Machine-learning estimates for materials that may not exist (not first-principles results)

At the ML-r2SCAN level, LiWCu₂ in Fm-3m shows a bulk modulus B0 of 147 GPa.

At the ML-r2SCAN level, AgCu₂SbTe₄ in I-42m shows a bulk modulus B0 of 49.6 GPa.

According to ML-r2SCAN, RbPd₂As₂ in I4/mmm has a bulk modulus B0 of 36.8 GPa.

According to ML-r2SCAN, ordered Sr₀.₈Ca₀.₂Au in P4/mmm has a bulk modulus B0 of 45.4 GPa.

According to ML-r2SCAN, NiRhZnIn in F-43m has a bulk modulus B0 of 166 GPa.

According to ML-r2SCAN, MgTh2N in R3m has a bulk modulus B0 of 67 GPa.

According to ML-r²SCAN+rVV10, Ca₃WO₆ in R3 has a bulk modulus B0 of 129 GPa.

At the ML-r2SCAN level, Sc₂Rh₄IrAlB₂ in P4/mbm shows a bulk modulus B0 of 223 GPa.

According to ML-r²SCAN+rVV10, CsBaTaTe₂S₂ in P-1 has a bulk modulus B0 of 16.9 GPa.

At the ML-r²SCAN+rVV10 level, BaRa₂CaSnSeS₄ in P1 shows a bulk modulus B0 of 40.4 GPa.

At the ML-r2SCAN level, Ti2InSn3Au in I4/mmm shows a bulk modulus B0 of 93 GPa.

According to ML-r2SCAN, Sr₆N₃Br₂F in P-3m1 has a bulk modulus B0 of 53 GPa.